Estimates, from a fitted model

Columns: ML-estimated total thermal conductivity [W/(m K)]; ML-estimated bulk modulus B [GPa]; ML-estimated Debye temperature [kelvin]; ML-estimated linear thermal expansion coefficient [ppm/°C]
rhombohedral KBSe2O8 (space group R32), 2.52 25 302 26.3
cubic Mg2Si0.7Ge0.3 (space group Fm-3m), 3.91 54 537 13.6
InO (space group P-6m2), 23.1 90 273 8.5
Cd4SiTeBr2O7, 1.05 61 254 13.9
Ca1.008Mg0.984Fe0.005Mn0.0027Nb0.0003C2O6, 5.7 100 581 13.3
La2O, 15.1 62 241 11.4
BrH4H2PO4, 1.13 15 258 31.6
AlZr0.03Ge1.97HO6, 4.87 76 522 5.5
RhBr3, 1.96 24 164 22.5
Hf0.25Zr0.75 (space group P3121), 18.0 100 248 6.1
Dy2NbBi2Pd7, 5.0 130 199 12.2
K4Zr3S16 (space group C2/c), 1.71 27 250 22.5
Ca2CoO2F2, 3.59 100 481 14.9
ZnCdGe2N4, 14.2 170 513 5.0
Cs2MnSb2S5 (space group Pnma), 0.76 19 165 21.2
ZnSiSbAs, 6.8 67 304 6.7
Cd0.37Sr0.63F2, 2.19 76 340 18.0
Ca3TeO6, 3.40 130 523 10.5
monoclinic SrCs4SO6 (space group C2/c), 0.62 34 192 27.2
NaAlGe3O8, 2.73 78 449 8.2
RbNS3, 1.21 12 173 36.6
V5.94I0.06O13, 2.89 150 527 11.4
Ge0.97P0.03, 10.9 71 348 7.2
GaSnTe3, 0.74 30 165 13.5